Estimates from a network trained on simulations for known or invented materials.

Formula  Space group  Method  Estimated band gap [eV]
trigonal Rb3In3Zn4  P-3m1  ML-DFT-LDA  0.00